Machine-learning estimates, not calculations

Mn in an interstitial position adjacent to a Si substitutional on Hf (Mnᵢ–Si_Hf) in baddeleyite-type HfO₂ was studied in ML-HSE06 hybrid DFT, where its binding energy for Si_Hf× + Mnᵢ× ⇌ (Si_Hf-Mnᵢ)× (positive if bound) equals 1.29 eV. Within ML-estimated HSE06 hybrid DFT, a Zn substitutional on Al adjacent to a Zn substitutional on Al (ZnAl–ZnAl) in AlN is found to have a binding energy for neutral pair from neutral constituents (positive if bound) of 0.17 eV. Within ML-HSE06 hybrid DFT, a F substitutional on O adjacent to an As substitutional on O (FO–AsO) in bixbyite In₂O₃ (space group Ia3̄, no. 206) is found to have a binding energy for As_O• + F_O• ⇌ (As_O-F_O)•• (positive if bound) of -0.03 eV. Within ML-predicted HSE06 hybrid DFT, Be in an interstitial position adjacent to a Si substitutional on Zr (Beᵢ–Si_Zr) in monoclinic ZrO₂ is found to have a binding energy for Si_Zr× + Beᵢ× ⇌ (Si_Zr-Beᵢ)× (positive if bound) of 1.73 eV. A F self-interstitial adjacent to a Ga substitutional on Ca (Fᵢ–Ga_Ca) in fluorite CaF₂ was studied in estimated HSE06 hybrid DFT (remark: shallow levels aren't counted), where its trap level Et − Ev (0/2-) equals 7.69 eV. A Sn substitutional on Al adjacent to a Be substitutional on Al (SnAl–BeAl) in corundum (Al₂O₃) was studied in ML-estimated HSE06 hybrid DFT (remark: shallow levels aren't counted), where its trap level Et − Ev (2+/1+) equals 0.48 eV. Sr on Si's site next to Y on Si's site in 3C-SiC (space group F-43m) was studied in estimated HSE06 hybrid DFT, where its binding energy for Sr_Si′ + Y_Si′ ⇌ (Sr_Si-Y_Si)′′ (positive if bound) equals 0.01 eV. Within surrogate HSE06 hybrid DFT, Li in an interstitial position adjacent to a Mg substitutional on Ti (Liᵢ–Mg_Ti) in anatase TiO₂ (space group I4₁/amd, no. 141) is found to have a binding energy for Mg_Ti′′ + Liᵢ• ⇌ (Mg_Ti-Liᵢ)′ (positive if bound) of 0.35 eV. Within surrogate HSE06 hybrid DFT, Na in an interstitial position adjacent to a P substitutional on B (Naᵢ–P_B) in cubic BAs (remark: shallow levels aren't counted) is found to have a trap level Et − Ev (2+/1+) of 0.55 eV. Na on In's site next to S on O's site in InGaZnO4 (space group P2/m) (an ordered alloy) was studied in estimated HSE06 hybrid DFT (remark: shallow levels aren't counted), where its trap level Et − Ev (0/2-) equals 1.99 eV. A P substitutional on Ge adjacent to a Mg substitutional on Ge (PGe–MgGe) in α-quartz GeO₂ was studied in ML-HSE06 hybrid DFT, where its binding energy for Fermi level at the host's own trapped hole's level (positive if bound) equals -0.14 eV. Li in an interstitial position adjacent to Cu in an interstitial position (Liᵢ–Cuᵢ) in alpha-quartz SiO₂ (space group P3₂21, no. 154) was studied in surrogate HSE06 hybrid DFT (remark: shallow levels aren't counted), where its trap level Et − Ev (3+/2+) equals 0.89 eV. Si migration by the vacancy mechanism in InGaAs2 (space group P-4m2) (ordered zinc-blende, on As's site, paired with a vacancy of As, charge 0) was studied in surrogate HSE06 hybrid DFT, where its migration barrier equals 2.36 eV. Na in an interstitial position adjacent to N in an interstitial position (Naᵢ–Nᵢ) in Si was studied in estimated HSE06 hybrid DFT (remark: shallow levels aren't counted), where its trap depth Ec − Et (1+/0) equals 0.88 eV. A Cu substitutional on Ga adjacent to a Br substitutional on O (CuGa–BrO) in monoclinic Ga₂O₃ was studied in surrogate HSE06 hybrid DFT (remark: shallow levels aren't counted), where its trap level Et − Ev (2+/1+) equals 0.28 eV. Within ML-HSE06 hybrid DFT, H in an interstitial position adjacent to a Nb substitutional on Si (Hᵢ–Nb_Si) in zircon (ZrSiO₄) is found to have a binding energy for Nb_Si• + Hᵢ′ ⇌ (Nb_Si-Hᵢ)× (positive if bound) of 1.66 eV. B hopping between interstitial positions in zircon-type HfSiO₄ (+1 charge state) was studied in estimated HSE06 hybrid DFT, where its migration barrier equals 1.43 eV. Within surrogate HSE06 hybrid DFT, Be in an interstitial position adjacent to a W substitutional on Ga (Beᵢ–W_Ga) in GaN is found to have a binding energy for W_Ga•• + Beᵢ•• ⇌ (W_Ga-Beᵢ)•••• (positive if bound) of -1.65 eV. Within ML-estimated HSE06 hybrid DFT, Te hopping between interstitial positions in MgO (+2 charge state) is found to have a migration barrier of 1.92 eV. Ag migration by the vacancy mechanism in TaC (space group Fm-3m) (rock-salt, on Ta's site, paired with a vacancy of Ta) was studied in ML-predicted r2SCAN meta-GGA, where its migration barrier equals 4.34 eV. Within surrogate r2SCAN meta-GGA, Ga migration by the vacancy mechanism in ZnSe (space group F-43m) (zinc-blende, on Se's site, paired with a vacancy of Se, charge +1) is found to have a migration barrier of 1.79 eV. Within ML-estimated r2SCAN meta-GGA, migration of the In_Mo–V_Mo pair in Mo is found to have a migration barrier of 1.72 eV. A Na substitutional on Hf adjacent to a C substitutional on O (NaHf–CO) in HfZrO₄ (space group Pc, no. 7) (an ordered alloy) was studied in ML-estimated HSE06 hybrid DFT, where its binding energy for C_O′′ + Na_Hf′′′ ⇌ (C_O-Na_Hf)′′′′′ (positive if bound) equals -1.52 eV. Within ML-estimated HSE06 hybrid DFT, Si on O's site next to interstitial Cr in cubic Sc2O3 (space group Ia-3) is found to have a binding energy for neutral pair from neutral constituents (positive if bound) of 2.6 eV.